These calculated values have been blurred a little, so none is exact

The barium–titanium complex (BaHf–TiHf) in monoclinic hafnium dioxide was studied in approximate hybrid DFT (HSE06) (remark: the host may rearrange around Ba_Hf–Ti_Hf(0)), where its (-2/0) transition level above the valence band equals 2.23 eV.
The hafnium–vacancy complex (HfAl–VAl) in rhombohedral perovskite lanthanum aluminum oxide was studied in approximate hybrid DFT (HSE06) (remark: the host may rearrange around Hf_Al–v_Al(+2); the host may rearrange around Hf_Al–v_Al(+1)), where its (+1/+2) double donor level above the valence band equals 0.78 eV.
Within approximate hybrid DFT (HSE06), the silicon–strontium complex (SiHf–SrHf) in HZO (HfZrO4) (Pc, monoclinic) (long-range-ordered alloy) (remark: the host may rearrange around Si_Hf–Sr_Hf(0)) is found to have a (-2/0) transition level above the valence band of 1.71 eV.
Within approximate hybrid DFT (HSE06), the hafnium–niobium complex (HfZr–NbZr) in monoclinic zirconium oxide (P2_1/c, monoclinic) is found to have a (0/+1) donor level above the valence band of 3.27 eV.
The nitrogen–vacancy complex (NTe–VZn) in cubic zinc telluride was studied in approximate hybrid DFT (HSE06) (remark: N_Te–v_Zn can rearrange into a lower defect), where its (-2/-1) double acceptor level above the valence band equals 0.29 eV.
The scandium–vacancy complex (ScAl–VN) in 2H-aluminum nitride was studied in approximate hybrid DFT (HSE06), where its (+2/+3) triple donor level above the valence band equals 1.39 eV.
Within approximate hybrid DFT (HSE06), the aluminum–aluminum complex (AlSn–AlSn) in tetragonal rutile stannic oxide is found to have a (-2/-1) double acceptor level above the valence band of 1.29 eV.
Within approximate hybrid DFT (HSE06), the carbon–carbon complex (C(Si)–C(i)) in diamond cubic silicon (Fd-3m, cubic) is found to have a (-1/0) acceptor level above the valence band of 0.61 eV.